Predictions of a model fitted to DFT for real and hypothetical materials (not calculations)

ML-r2SCAN gives the crystalline Ni₃Ti/amorphous HfSiO₄ interface (remark: a learned potential made the glass; this method failed a lab check) an effective work function of 4.36 eV.

an ML model of a learned potential predicts that melt-quenched amorphous SiMgTaOx (Si:Mg:Ta = 76:17:7) has a mass density (ρ) of 2.68 g cm⁻³.

ML-HSE06 + SOC predicts that the In₀.₅₆₂₅Al₀.₃₁₂₅Ga₀.₁₂₅As/HgCdS (Hg content 31.25%) heterojunction (substrate: InSb(001)) (remark: this method failed a lab check) has a CBM of Hg₀.₃₁₂₅Cd₀.₆₈₇₅S relative to In₀.₅₆₂₅Al₀.₃₁₂₅Ga₀.₁₂₅As of -0.16 eV.

ML-r2SCAN+rVV10 with HSE06 band edges gives InS(010) on top of MgWO₄(010) a VBM of InS relative to MgWO₄ of 2.28 eV.

ML-r2SCAN predicts that Zr₄TiN₄ (zirconium titanium nitride) [C2/m] has a predicted energy gap of 0.00 eV.

ML-r2SCAN predicts that Pb and Si on each other's sites in Pb6Si5 [P21/m] (charge: 0) has a total energy change on exchanging the positions of two nearby atoms of 0.90 eV.

ML-r2SCAN with HSE06 band edges predicts that a NiBi₂/BP(001) Schottky contact (remark: this method failed a lab check) has a Schottky barrier height for electrons of 1.20 eV.

ML-HSE06 predicts that Cu₂SrSiO₄ [Pc] has a predicted energy gap of 2.59 eV.

ML-r2SCAN+rVV10 predicts that monolayer GaSe on NbN(100) has an unrelaxed work of separation W_sep of 0.91 J m-2.

ML-HSE06 on a learned potential's paths gives O migration by the vacancy mechanism in Ba3Sc2O5Se [P4/mmm] (charge: -2, path: the easiest) an Em of 0.62 eV.

ML-r2SCAN with HSE06 band edges predicts that Cl on the S site in AgInSnS₄ (silver indium tin sulfide) [P4₁22] (remark: further charges may be stable) has a (0/-1) charge transition level above the VBM of 1.69 eV.

ML-HSE06 + SOC predicts that the InGaN (In content 6.25%)/AlGaN (Al content 81.25%) heterojunction (substrate: GaN(0001)) (remark: this method failed a lab check) has a VBM of In₀.₀₆₂₅Ga₀.₉₃₇₅N relative to Al₀.₈₁₂₅Ga₀.₁₈₇₅N of 0.53 eV.

ML-r2SCAN+rVV10 predicts that an isolated Pd impurity in antimony (Sb) [R-3m] has a dissolution energy from the elemental solute of 0.13 eV.

ML-r2SCAN predicts that CrRuPt₂ intermetallic [P4/mmm] has a shear modulus of 134 GPa.

ML-r2SCAN gives Y₃TaO₇ (yttrium tantalum oxide) [Cmcm] (300 K) a κL (isotopically pure) of 2.51 W m⁻¹ K⁻¹.

ML-r2SCAN+rVV10 predicts that CuVTl₂Se₃O [C2] has a Tr(κL)/3 of the isotopically pure material at room temperature (BTE, r2SCAN functional) of 0.47 W m⁻¹ K⁻¹.

ML-r2SCAN predicts that In and Rh on each other's sites in TaRh6In5 [P2/m] (charge: 0) has a total energy change on exchanging the positions of two nearby atoms of 1.83 eV.

ML-r2SCAN+rVV10 predicts that arsenic monosulfide (AsS) [Cmc2₁] has a shear modulus of 7.4 GPa.

ML-r2SCAN gives Mg₃V₂Zn₃Rh₈ intermetallic [Pmc2₁] an electron-phonon resistivity at 300 K of 21.1 μΩ-cm.

ML-r2SCAN+rVV10 gives scandium antimonide (ScSb) [I4₁/amd] a ΔEf of -1.04 eV per atom.

ML-r2SCAN+rVV10 predicts that Pm-3m LaZn(110) on P4mm BaTiO3(100) (remark: this method failed a lab check) has a separation work of 2.47 J m-2.

an ML model of a learned potential gives melt-quenched amorphous Ga–Ge–Sb–Te–Se (17 at.% Ga, 14 at.% Ge, 18 at.% Sb, 30 at.% Te and 21 at.% Se) a mass density (ρ) of 5.32 g cm⁻³.

ML-r2SCAN predicts that tripotassium tetracyanocuprate (K₃Cu(CN)₄) [R3c] (300 K) has a κL (isotopically pure) of 0.70 W m⁻¹ K⁻¹.

ML-r2SCAN+U and HSE06 gives Fe₂Ba₂Sb₄O₁₁ [I4/mcm] a high-frequency dielectric constant ε∞ of 4.29.